Machine-learning estimates for real and hypothetical materials (not first-principles results)

We ran ML-r2SCAN on the BaGe2O4 (010) surface (Pnma) and found that its VBM depth below vacuum is 5.01 eV.
When the (100) surface of KGeBS4 (P21) is calculated with ML-r2SCAN, the VBM depth below vacuum is 5.80 eV.
When the (210) surface plane of Co2GeO4 (cobalt orthogermanate) (Pnma) is calculated with ML-r2SCAN, the VBM depth below vacuum is 5.32 eV.
When the Hg2BeMnBa2Te6 (100) surface (Pnma) is calculated with ML-r2SCAN, the VBM depth below vacuum is 4.82 eV.
When the Al2C3N6 (01-12) surface (R-3c) is calculated with ML-r²SCAN+rVV10, the VBM depth below vacuum is 6.90 eV.
When the YLuRbSbO6 (100) surface (C2) is calculated with ML-r2SCAN, the VBM depth below vacuum is 3.58 eV.
When the SiNOF4 (010) surface (Cc) is calculated with ML-r²SCAN+U, the VBM depth below vacuum is 9.03 eV.
We ran ML-r2SCAN on the LiSbS2 (101) surface (C2/c) and found that its VBM depth below vacuum is 4.99 eV.
We ran ML-r²SCAN+rVV10 on the GaCaGeH (11-20) surface (P3m1) and found that its VBM depth below vacuum is 4.22 eV.
When the (001) surface plane of BiAsO4 (bismuth arsenate) (P1) is calculated with ML-r²SCAN+rVV10, the VBM depth below vacuum is 7.47 eV.
We ran ML-r2SCAN on the (10-14) surface of AlF3 (P-3c1) and found that its VBM depth below vacuum is 10.02 eV.
When the (01-18) surface of SnSe2 (R-3m) is calculated with ML-r2SCAN, the VBM depth below vacuum is 5.96 eV.
We ran ML-r2SCAN on the (010) surface of Mg8Zr3Sb4O24 (Cmmm) and found that its VBM depth below vacuum is 6.85 eV.
When the IrLi3H6 (10-11) surface (P-31m) is calculated with ML-r2SCAN, the VBM depth below vacuum is 5.40 eV.
When the (130) surface of WMo2N6 (Cmcm) is calculated with ML-r2SCAN, the VBM depth below vacuum is 5.04 eV.
We ran ML-r2SCAN on the MgLiAs (001) surface (P4/nmm) and found that its VBM depth below vacuum is 3.76 eV.